Estimates for ideal, clean interfaces

Task: estimate the ML-predicted r2SCAN+rVV10 result for strontium(111) on Pb-terminated lead titanate (100) (remark: this method failed a lab check: a work of adhesion's change between two substrates).
Answer: W_sep 1.02 J/m²

Q: What does ML-predicted r2SCAN+rVV10 give for calcium(111) on B-terminated vanadium diboride (0001) (remark: this method has passed no lab check, and failed one on pairs that react)?
A: The W_sep is 3.28 J/m².

Task: estimate the ML-predicted r2SCAN+rVV10 result for Au(111) on YVO4(110) (zircon structure) (remark: this method failed a lab check: a work of adhesion's change between two substrates).
Answer: W_sep 0.5 J/m²

Q: What does ML-predicted r2SCAN+rVV10 give for P63/mmc Ti2InN(0001) on Fm-3m Rb2Te(111) (remark: this method failed a lab check: work of separation)?
A: The W_sep is 0.99 J/m².

Q: What does ML-predicted r2SCAN+rVV10 give for osmium(0001) on Y-terminated yttrium diboride (0001) (remark: this method has passed no lab check, and failed one on pairs that react)?
A: The W_sep is 3.94 J/m².

Q: What does ML-predicted r2SCAN+rVV10 give for Im-3m tungsten(110) on P6/mmm tantalum diboride (10-12)?
A: The W_sep is 4.39 J/m².

Task: estimate the ML-predicted r2SCAN+rVV10 result for P63/mmc cadmium(10-11) on Pnnm platinum digermanide (010).
Answer: W_sep 1.69 J/m²

Task: estimate the ML-predicted r2SCAN+rVV10 result for P63/mmc Cd(0001) on P63/mcm Y5Si3(10-10).
Answer: W_sep 1.94 J/m²

Q: What does ML-predicted r2SCAN+rVV10 give for P4/mmm MnGa(001) on R-3m KLaS2(10-14) (remark: this method failed a lab check: work of separation)?
A: The W_sep is 0.97 J/m².

Q: What does ML-predicted r2SCAN+rVV10 give for Im-3m niobium(110) on I4/mmm tungsten disilicide (001)?
A: The W_sep is 4.46 J/m².

Q: What does ML-predicted r2SCAN+rVV10 give for I4/mcm Hf2Ge(101) on Cc dicopper tin trisulfide (010) (remark: this method failed a lab check: work of separation)?
A: The W_sep is 2.59 J/m².

Task: estimate the ML-predicted r2SCAN+rVV10 result for Pm-3m HfRu(111) on R-3m thallium bismuth sulfide (0001) (remark: this method failed a lab check: work of separation).
Answer: W_sep 1.62 J/m²

Task: estimate the ML-predicted r2SCAN+rVV10 result for P-62m Pt2Ge(10-10) on I4/mmm bismuth oxytelluride (112) (remark: this method failed a lab check: work of separation).
Answer: W_sep 1.52 J/m²

Q: What does ML-predicted r2SCAN+rVV10 give for F-43m AlSb(100) on Fm-3m SrS(100)?
A: The W_sep is 0.77 J/m².

Q: What does ML-predicted r2SCAN+rVV10 give for P4/mbm RbAlF4(111) on Fm-3m BaTe(100)?
A: The W_sep is 0.43 J/m².

Task: estimate the ML-predicted r2SCAN+rVV10 result for I4/m Nb5Se4(110) on Fd-3m germanium(100) (remark: this method failed a lab check: work of separation).
Answer: W_sep 1.03 J/m²

Q: What does ML-predicted r2SCAN+rVV10 give for Pm-3m MgAg(110) on P63/mmc zinc(0001)?
A: The W_sep is 1.51 J/m².

Task: estimate the ML-predicted r2SCAN+rVV10 result for copper(001) on dinickel silicide (101) (remark: this method has passed no lab check, and failed one on pairs that react).
Answer: W_sep 3.42 J/m²

Task: estimate the ML-predicted r2SCAN+rVV10 result for Fm-3m gold(110) on Fm-3m hafnium dodecaboride (110).
Answer: W_sep 3.32 J/m²

Task: estimate the ML-predicted r2SCAN+rVV10 result for Im-3m iron(100) on P4/nmm NdSF(001) (remark: this method failed a lab check: work of separation).
Answer: W_sep 1.92 J/m²

Task: estimate the ML-predicted r2SCAN+rVV10 result for F-43m CuCl(110) on Pbcn Rh2O3(001).
Answer: W_sep 1.1 J/m²

Q: What does ML-predicted r2SCAN+rVV10 give for Im-3m potassium(110) on R-3c gallium fluoride (01-12) (remark: this method failed a lab check: work of separation)?
A: The W_sep is 1.51 J/m².

Q: What does ML-predicted r2SCAN+rVV10 give for P63/mmc rhodium monotelluride (10-10) on I4/mmm barium orthoplumbate (001) (remark: this method failed a lab check: work of separation)?
A: The W_sep is 0.52 J/m².

Task: estimate the ML-predicted r2SCAN+rVV10 result for P6/mmm LaZn5(10-10) on Fm-3m Ca(100).
Answer: W_sep 1.92 J/m²